Machine-learning estimates, not calculations

Sr2PdO3(001) [Immm]/La3TaO7(110) [Cmcm] | ML-r²SCAN+rVV10 | work of interfacial separation: 1.03 J/m^2
Hf2S(0001) [P63/mmc]/DyCl3(021) [Cmcm] | ML-r²SCAN+rVV10 (remark: this method failed a lab check: work of separation) | work of interfacial separation: 1.49 J/m^2
Y2BiO2(101) [I4/mmm]/Ba4As2O(001) [I4/mmm] | ML-r²SCAN+rVV10 (remark: this method failed a lab check: work of separation) | work of interfacial separation: 1.06 J/m^2
TaN(10-11) [P-6m2]/Fe2B(101) [I4/mcm] | ML-r²SCAN+rVV10 | work of interfacial separation: 4.09 J/m^2
Fm-3m ThN(111) on R-3c TeO3(0001) | ML-r²SCAN+rVV10 (remark: this method failed a lab check: work of separation) | work of interfacial separation: 10.24 J/m^2
Al(111) on V2C(111) (ζ-Fe2N structure) | ML-r²SCAN+rVV10 (remark: this method has passed no lab check, and failed one on pairs that react) | work of separation (WoS): 3.25 J/m^2
Hf(10-10) [P63/mmc]/TlF(100) [Pbcm] | ML-r²SCAN+rVV10 (remark: this method failed a lab check: work of separation) | work of interfacial separation: 1.23 J/m^2
V(110)/LiAlO2(100) interface | ML-r²SCAN+rVV10 (remark: this method failed a lab check: a work of adhesion's change between two substrates) | work of separation (WoS): 0.87 J/m^2
B6As(01-12) [R-3m]/Be2C(111) [Fm-3m] | ML-r²SCAN+rVV10 | work of interfacial separation: 2.03 J/m^2
LaRh(001) [Cmcm]/CaI2(0001) [P-3m1] | ML-r²SCAN+rVV10 (remark: this method failed a lab check: work of separation) | work of interfacial separation: 0.28 J/m^2
MgAg(110) [Pm-3m]/TiSi(210) [Pnma] | ML-r²SCAN+rVV10 | work of interfacial separation: 1.97 J/m^2
YP(100) [Fm-3m]/ZrTe2(0001) [P-3m1] | ML-r²SCAN+rVV10 | work of interfacial separation: 0.51 J/m^2
Pca21 Bi2MoO6(110) on P41212 MgAs4(100) | ML-r²SCAN+rVV10 | work of interfacial separation: 0.85 J/m^2
MoO2(001) [P42/mnm]/Pd2Ge(10-10) [P-62m] | ML-r²SCAN+rVV10 | work of interfacial separation: 1.7 J/m^2
TiS3(10-1) [P21/m]/Ca3GeO(121) [Imma] | ML-r²SCAN+rVV10 | work of interfacial separation: 1.64 J/m^2
Si2CN4(100) [Aea2]/TiS3(001) [P21/m] | ML-r²SCAN+rVV10 | work of interfacial separation: 0.29 J/m^2
K2SO4(001) [Pnma]/MgS(100) [Fm-3m] | ML-r²SCAN+rVV10 | work of interfacial separation: 0.38 J/m^2
P-6m2 WC(10-10) on P63/mmc Na3P(0001) | ML-r²SCAN+rVV10 (remark: this method failed a lab check: work of separation) | work of interfacial separation: 1.02 J/m^2
ZrN(100) [Fm-3m]/TmTl(111) [Pm-3m] | ML-r²SCAN+rVV10 | work of interfacial separation: 1.71 J/m^2
Pt(111) on ZrO2(110) (polar orthorhombic hafnia structure) | ML-r²SCAN+rVV10 (remark: this method failed a lab check: a work of adhesion's change between two substrates) | work of separation (WoS): 1.65 J/m^2
P4/mbm Hf3Ge2(100) on Cmcm ScSi(001) | ML-r²SCAN+rVV10 | work of interfacial separation: 2.89 J/m^2
Cmcm FeAl6(111) on Pm-3m ZrRu(100) | ML-r²SCAN+rVV10 | work of interfacial separation: 4.88 J/m^2
LaSb(100) [Fm-3m]/TiAl(110) [P4/mmm] | ML-r²SCAN+rVV10 | work of interfacial separation: 1.53 J/m^2
MoSe2(0001) [P63/mmc]/CaNb2O4(010) [Pbcm] | ML-r²SCAN+rVV10 | work of interfacial separation: 0.97 J/m^2
P63/mmc Sr(10-11) on Pnma Cr3C(001) | ML-r²SCAN+rVV10 | work of interfacial separation: 2.36 J/m^2
IrSi(010) [Pnma]/ZrB2(10-11) [P6/mmm] | ML-r²SCAN+rVV10 | work of interfacial separation: 3.5 J/m^2
GeO2(110) [P42/mnm]/NbRuSb(110) [F-43m] | ML-r²SCAN+rVV10 | work of interfacial separation: 1.93 J/m^2
Fe4N(100) [Pm-3m]/BN(110) [F-43m] | ML-r²SCAN+rVV10 (remark: this method failed a lab check: work of separation) | work of interfacial separation: 3.12 J/m^2
Hf3Te2(001) [I4/mmm]/TiAl3(001) [I4/mmm] | ML-r²SCAN+rVV10 | work of interfacial separation: 1.62 J/m^2
Pm-3m LaAlO3(110) on Pnma GdGaO3(001) | ML-r²SCAN+rVV10 | work of interfacial separation: 3.56 J/m^2
Zr(0001) [P63/mmc]/FeCo(110) [Pm-3m] | ML-r²SCAN+rVV10 | work of interfacial separation: 4.49 J/m^2
CoSn2(101) [I4/mcm]/NdCd(100) [Pm-3m] | ML-r²SCAN+rVV10 | work of interfacial separation: 2.48 J/m^2